ML estimates for real and hypothetical materials (not calculations)

* a-Ta0.9Pr0.1O2.4/GaN heterojunction: ML-r2SCAN with hybrid band edges (remark: a learned potential made the glass; this method failed a lab check; 4f levels left out) conduction band offset Ec(Ta0.9Pr0.1O2.4) − Ec(GaN) 1.36 eV
* a-HfO1.71N0.19/AlGaAs2 heterojunction: ML-r2SCAN with hybrid band edges (remark: a learned potential made the glass; this method failed a lab check) conduction band offset Ec(Hf1O1.71N0.19) − Ec(AlGaAs2) 1.14 eV
* a-B2O3/single-layer MoTe2 heterojunction: ML-r2SCAN with hybrid band edges (remark: a learned potential made the glass; this method failed a lab check) conduction band offset Ec(B2O3) − Ec(MoTe2) 3.06 eV
* a-Ga2O3/InAs heterojunction: ML-r2SCAN with hybrid band edges (remark: a learned potential made the glass; this method failed a lab check) conduction band offset Ec(Ga2O3) − Ec(InAs) 1.23 eV
* a-Sm0.9Si0.1O1.55/InSb heterojunction: ML-r2SCAN with hybrid band edges (remark: a learned potential made the glass; this method failed a lab check; 4f levels left out) conduction band offset Ec(Sm0.9Si0.1O1.55) − Ec(InSb) 3.06 eV
* a-Sm0.8Y0.2O1.5/4H-SiC heterojunction: ML-r2SCAN with hybrid band edges (remark: a learned potential made the glass; this method failed a lab check; 4f levels left out) conduction band offset Ec(Sm0.8Y0.2O1.5) − Ec(4H-SiC) -0.32 eV
* a-Hf0.8Si0.2O2/SiGe3 heterojunction: ML-r2SCAN with hybrid band edges (remark: a learned potential made the glass; this method failed a lab check) conduction band offset Ec(Hf0.8Si0.2O2) − Ec(SiGe3) 2.59 eV
* amorphous Ti2P2O9 on InGaSb2: ML-r2SCAN with hybrid band edges (remark: a learned potential made the glass; this method failed a lab check) conduction band offset Ec(Ti2P2O9) − Ec(InGaSb2) 2.00 eV
* a-Zr0.8Ho0.2O1.9/InAs heterojunction: ML-r2SCAN with hybrid band edges (remark: a learned potential made the glass; this method failed a lab check; 4f levels left out) conduction band offset Ec(Zr0.8Ho0.2O1.9) − Ec(InAs) 2.98 eV
* a-Ga2Ni2O5/Si heterojunction: ML-r2SCAN with hybrid band edges (remark: a learned potential made the glass; this method failed a lab check) conduction band offset Ec(Ga2Ni2O5) − Ec(Si) -0.07 eV
* a-Y0.6Ti0.4O1.7/Si heterojunction: ML-r2SCAN with hybrid band edges (remark: a learned potential made the glass; this method failed a lab check) conduction band offset Ec(Y0.6Ti0.4O1.7) − Ec(Si) 1.03 eV
* a-Nb0.8Zn0.2O1.6N0.4/InAs heterojunction: ML-r2SCAN with hybrid band edges (remark: a learned potential made the glass; this method failed a lab check) conduction band offset Ec(Nb0.8Zn0.2O1.6N0.4) − Ec(InAs) 1.83 eV